ML estimates for real and hypothetical materials.

ML-r²SCAN+rVV10 run on calcium antimonide (CaSb) [Fm-3m] finished: G-modulus = 13.6 GPa
ML-r²SCAN run on Ir3InGa2 [P4/mmm], (110) surface finished: surface formation energy = 1.33 J/m2
ML-r²SCAN+rVV10 run on potassium yttrium scandium nitride (KY2ScN2) [P63/mmc], (10-10) face finished: surface formation energy = 0.76 J/m2
ML-r²SCAN run on SrCaFeNbO6(20-1) [C2/c] finished: surface formation energy = 1.24 J/m2
ML-r²SCAN+rVV10 with HSE06 band edges run on TaSe2/single-layer SnS (remark: this method failed a lab check) finished: Schottky barrier Φn = 1.90 eV
ML-r²SCAN run on F2AuGe [P21/m] finished: bulk modulus K = 28.4 GPa
ML-r²SCAN run on NbCrN deposited on SiGe (110) finished: interfacial energy = 0.62 J/m2
ML-r²SCAN with HSE06 band edges run on CoSn2 deposited on Cd2SeTe (110) (remark: this method failed a lab check) finished: Schottky barrier Φn = 0.04 eV
an ML model of a dielectric-dependent hybrid+SOC run on β-AlIn0.25Ga0.75O3/β-Al0.75In0.5Ga0.75O3 interface, (010) orientation, at the in-plane lattice constant of β-AlIn0.5Ga0.5O3 (remark: this method failed a lab check) finished: VBO (β-AlIn0.25Ga0.75O3 − β-Al0.75In0.5Ga0.75O3) = -0.09 eV
ML-r²SCAN run on tantalum nickel hydride (Ta8Ni3H3) [I-43m] finished: enthalpy of formation = -0.22 eV per atom
ML-HSE06+SOC run on ZnSe/InP interface, (001) orientation, at the in-plane lattice constant of GaAs (remark: this method failed a lab check) finished: CBO (InP − ZnSe) = -0.32 eV
ML-r²SCAN run on NC [P-6m2], (0001) surface finished: E_ads of HCOO (r2SCAN) = 0.29 eV